Surrogate-model predictions

Compound & Symmetry & System & Functional & Remark & Result \\
\hline
alpha-alumina & No. 167 & Be_Al–Cl_O center & surrogate HSE06 & shallow levels aren't counted & trap level Et − Ev (+2/+1) 0.79 eV \\
monoclinic hafnium oxide & No. 14 & Ti_Hf–H_i center & estimated HSE06 & shallow levels aren't counted & trap level Et − Ev (0/−2) 4.39 eV \\
ZnO (zinc oxide) & - & Cr_i migration, 1+ charge state & estimated HSE06 & - & migration barrier 0.74 eV \\
MgO (magnesium oxide) & - & Ag_Mg–Mn_Mg center & ML-HSE06 & shallow levels aren't counted & trap depth Ec − Et (+3/+2) 6.38 eV \\
monoclinic zirconia & No. 14 & Ga_Zr–Na_i center & ML-HSE06 & - & Eb for neutral defects (energy cost of separating the pair) 5.16 eV \\
AlN (aluminum nitride) & - & In_Al–Sn_Al center & estimated HSE06 & - & Eb for (In_Al–Sn_Al) (q = -1) formed from In_Al (q = 0) + Sn_Al (q = -1) (energy cost of separating the pair) 0.12 eV \\
beta-gallium oxide & No. 12 & As_O–Mo_Ga center & ML-estimated HSE06 & - & Eb for (As_O–Mo_Ga) (q = 0) formed from As_O (q = -1) + Mo_Ga (q = +1) (energy cost of separating the pair) 1.03 eV \\
4H-silicon carbide & - & vanadium atom occupying a Si lattice site complexed with an interstitial Cl atom & ML-HSE06 & - & Eb for (vanadium_Si–Cl_i) (q = +1) formed from vanadium_Si (q = 0) + Cl_i (q = +1) (energy cost of separating the pair) 1.09 eV \\
C & Fd-3m & As on C's site next to In on C's site & ML-estimated HSE06 & - & Eb for neutral defects (energy cost of separating the pair) 3.2 eV \\
ordered Hf0.5Zr0.5O2 & No. 7 & As_O–Li_i center, chemically ordered alloy & ML-predicted HSE06 & shallow levels aren't counted & trap level Et − Ev (0/−2) 5.26 eV \\
diamond-cubic Ge & Fd-3m & Al on Ge's site next to In on Ge's site & ML-estimated HSE06 & - & Eb for (Al_Ge–In_Ge) (q = -2) formed from Al_Ge (q = -1) + In_Ge (q = -1) (energy cost of separating the pair) -0.64 eV \\
Si (silicon) & - & Sb_Si–Cr_i center & estimated HSE06 & shallow levels aren't counted & trap level Et − Ev (+2/+1) 0.7 eV \\
GaN (gallium nitride) & - & Hf_Ga–Ga_i center & estimated HSE06 & - & Eb for Fermi level in the middle of the gap (energy cost of separating the pair) -0.89 eV \\